# Output of a DFT surrogate for materials that may not exist (not simulated directly)

[ML-r2SCAN on a learned potential's paths] RbKU2O6 (Fm-3m), O migration by the interstitial mechanism, path: the easiest: migration barrier = 1.3 eV
[ML-HSE06 on a learned potential's paths] Ga3RhO6 (R-3), Rh migration by the vacancy mechanism, charge: 2, path: the easiest: migration barrier = 2.9 eV
[ML-r2SCAN on a learned potential's paths] NiZn2O4 (P4_122), Ni vacancy hopping, ion charge: 2, path: the easiest: migration barrier = 1.9 eV
[ML-HSE06 on a learned potential's paths] AuK2CsO2 (Pnma), K vacancy hopping, ion charge: 2, path: the easiest: migration barrier = 0.4 eV
[ML-HSE06 on a learned potential's paths] AlScSb2 (P-4m2), interstitial Al diffusion, ion charge: 3, path: the easiest: migration barrier = 0.6 eV
[ML-r2SCAN on a learned potential's paths] AlTi4Sb2 (I4/mcm), Sb vacancy hopping, path: the easiest: migration barrier = 1.5 eV
[ML-r2SCAN on a learned potential's paths] Ni16Mg7CaO32 (I-42m), Mg vacancy hopping, ion charge: 2, path: the easiest: migration barrier = 1.1 eV
[ML-r2SCAN on a learned potential's paths] URb2O4 (I4/mmm), interstitial O diffusion, path: the easiest: migration barrier = 1.5 eV
[ML-HSE06 on a learned potential's paths] InKP2O7 (P2_1/c), In vacancy hopping, ion charge: 1, path: the easiest: migration barrier = 1.9 eV
[ML-r2SCAN on a learned potential's paths] RhIr9V2Ta12Nd (R3m), Nd vacancy hopping, path: the easiest: migration barrier = 2.6 eV
[ML-HSE06 on a learned potential's paths] InMg2AgS4 (Pmn2_1), Mg vacancy hopping, ion charge: 2, path: the easiest: migration barrier = 0.9 eV
[ML-r2SCAN on a learned potential's paths] Sn7Ti6O26 (P2_1), Sn vacancy hopping, ion charge: 2, path: the easiest: migration barrier = 2.4 eV